Ta3Te4 (P63/m), (10-10) surface / ML-r²SCAN / r²SCAN adsorption energy of H -1.26 eV
monoclinic MgZn2Ni3Pt3O12(10-1) (P21/m, no. 11) / ML-RPBE / RPBE adsorption energy of N 1.52 eV
InPaI6 (C2/m), (510) surface / an ML model of the study of adsorption in HSE06+D4 (starting from r²SCAN's structures) / H adsorption energy (HSE06+D4) 0.39 eV
orthorhombic ordered MgSe0.75S0.25(012) (Pmm2, no. 25) / an ML model of the study of adsorption in HSE06 (starting from r²SCAN's structures) / HSE06 adsorption energy of HCOO -0.43 eV
hexagonal potassium bismuth tungsten telluride KBi3W10Te26(10-10) (P63/m, no. 176) / an ML model of the study of adsorption in HSE06+D4 (starting from r²SCAN's structures) / H adsorption energy (HSE06+D4) -0.74 eV
cubic La(211) (Fm-3m, no. 225) / ML-r²SCAN / adsorption energy of CO calculated with the r²SCAN functional -2.78 eV
Ca26RuRh3 (C2/m), (131) surface / an ML model of the study of adsorption in HSE06+D4 (starting from r²SCAN's structures) / H adsorption energy (HSE06+D4) -0.92 eV
tetragonal Ba-Sr compound BaSr8(001) (I4/mmm, no. 139) / ML-RPBE / RPBE adsorption energy of C 3.00 eV
cubic ordered W0.25Mo0.75(331) (Fm-3m, no. 225) / ML-RPBE / RPBE adsorption energy of Cl -1.71 eV
hexagonal lanthanum iodide LaI(10-14) (P63/mmc, no. 194) / ML-r²SCAN / r²SCAN adsorption energy of S -3.24 eV
Au3Ca2P6 (R-3), (20-25) surface / ML-r²SCAN / adsorption energy of H2O calculated with the r²SCAN functional -0.77 eV
monoclinic barium magnesium fluoride BaMgF6(112) (C2/m, no. 12) / ML-RPBE / CO adsorption energy (RPBE) -0.50 eV
tetragonal Dy-Mn-Ga compound DyMnGa3(112) (I4mm, no. 107) / ML-RPBE / CO adsorption energy (RPBE) -0.96 eV
tetragonal Ni7Si2Sb(107) (I4/mmm, no. 139) / ML-RPBE / RPBE adsorption energy of H -0.63 eV
monoclinic strontium iridium copper arsenide Sr2Ir3CuAs4(10-1) (P21, no. 4) / ML-RPBE / CO adsorption energy (RPBE) -1.57 eV
rhombohedral calcium zirconium niobium nitride Ca4ZrNb3N8(0001) (R-3m, no. 166) / an ML model of the study of adsorption in HSE06 (starting from r²SCAN's structures) / HSE06 adsorption energy of N 0.69 eV
cubic zirconium tantalum carbide Zr3Ta3C(110) (Fd-3m, no. 227) / ML-r²SCAN / r²SCAN adsorption energy of Cl -3.16 eV
SrY6Ir6 (Pnma), (101) surface / ML-RPBE / RPBE adsorption energy of N -0.92 eV
LuTh3C4 (Cm), (010) surface / ML-RPBE / RPBE adsorption energy of H -0.85 eV
hexagonal yttrium nickel germanide Y2Ni3Ge(10-12) (P63/mmc, no. 194) / an ML model of the study of adsorption in HSE06+D4 (starting from r²SCAN's structures) / N adsorption energy (HSE06+D4) -1.39 eV
KGdZnTe3 (Cmcm), (130) surface / ML-RPBE / OH adsorption energy (RPBE) 0.47 eV
hexagonal Sm-Ir-Al compound SmIrAl(11-21) (P-62m, no. 189) / ML-RPBE / RPBE adsorption energy of N -0.81 eV
NiTe3Rh3S (P-3m1), (01-11) surface / an ML model of the study of adsorption in HSE06 (starting from r²SCAN's structures) / HSE06 adsorption energy of O 1.79 eV
orthorhombic Zn-Au-Ga compound ZnAu3Ga2(131) (Cmc21, no. 36) / ML-RPBE / RPBE adsorption energy of C 3.92 eV
PPd4In3 (I4/mmm), (114) surface / ML-RPBE / RPBE adsorption energy of H -0.12 eV
hexagonal manganese palladium germanide MnPdGe(10-10) (P-62m, no. 189) / ML-r²SCAN / r²SCAN adsorption energy of H -0.35 eV
rhombohedral Y-Ag-In compound Y4Ag3In(11-20) (R-3m, no. 166) / ML-RPBE / RPBE adsorption energy of N -1.57 eV
orthorhombic barium platinum arsenide BaPt3As2(131) (Cmc21, no. 36) / ML-r²SCAN / adsorption energy of OOH calculated with the r²SCAN functional 2.78 eV
Na2InGaO4 (P-3m1), (11-20) surface / an ML model of the study of adsorption in HSE06+D4 (starting from r²SCAN's structures) / ΔE_ads(CO) at the HSE06-D4 level -0.75 eV
Mn2Rh4GaAl (P6/mmm), (20-21) surface / ML-RPBE / RPBE adsorption energy of H -0.48 eV
tetragonal lanthanum platinum copper antimonide La2Pt3CuSb4(112) (P-4m2, no. 115) / ML-BEEF-vdW, on RPBE's structures / ΔE_CO* (BEEF-vdW) -0.95 eV
Ca3Ni2Al3 (Cmcm), (001) surface / ML-r²SCAN / r²SCAN adsorption energy of O -2.61 eV